Estimates for ideal, clean interfaces

## AlB2-type YSi₂(11-20)/FePd(101) stack
surrogate r2SCAN+rVV10 results
W_sep: 2.74 J m⁻²

## Im-3m Nb(100) on P4132 Ta3Al2C(100)
surrogate r2SCAN+rVV10 results
W_sep: 4.89 J m⁻²

## Pm-3m PrHg(111) on Pm-3m NdHg(111)
surrogate r2SCAN+rVV10 results
W_sep: 2.39 J m⁻²

## Fe(110) on Na2O(110) (antifluorite structure)
surrogate r2SCAN+rVV10 results
remark: this method failed a lab check: a work of adhesion's change between two substrates
W_sep: 1.43 J m⁻²

## PtAl(111)/Pt₂Ge₃(100) stack
surrogate r2SCAN+rVV10 results
W_sep: 3.21 J m⁻²

## Fm-3m Pb(100) on Fd-3m Ge(110)
surrogate r2SCAN+rVV10 results
remark: this method failed a lab check: work of separation
W_sep: 1.18 J m⁻²

## C2/m Nb6C5(11-1) on Pm-3n Nb3Pt(111)
surrogate r2SCAN+rVV10 results
W_sep: 4.32 J m⁻²

## Mo₃Ga(110)/LaPb₃(110) stack
surrogate r2SCAN+rVV10 results
W_sep: 3.05 J m⁻²

## Ba(110) on top of ζ-Fe2N-structured Mo₂C(111)
surrogate r2SCAN+rVV10 results
remark: this method has passed no lab check, and failed one on pairs that react
W_sep: 1.93 J m⁻²

## Mo(111)/trigonal Pr₂O₃(0001) stack
surrogate r2SCAN+rVV10 results
remark: this method failed a lab check: work of separation
W_sep: 1.8 J m⁻²

## NbAs(001)/IrGe(001) stack
surrogate r2SCAN+rVV10 results
W_sep: 4.09 J m⁻²

## CoO(100)/Ga₂Te₅(121) stack
surrogate r2SCAN+rVV10 results
W_sep: 0.7 J m⁻²

## I-42d MgSiAs2(100) on C2/m MnPS3(001)
surrogate r2SCAN+rVV10 results
W_sep: 0.38 J m⁻²

## Cr(100)/Ba₃TiS₅(001) stack
surrogate r2SCAN+rVV10 results
remark: this method failed a lab check: work of separation
W_sep: 0.89 J m⁻²

## YNiSb(110)/Na₂Te(111) stack
surrogate r2SCAN+rVV10 results
W_sep: 0.74 J m⁻²

## CuTe(001)/TaN(10-10) (P-62m) stack
surrogate r2SCAN+rVV10 results
W_sep: 1.66 J m⁻²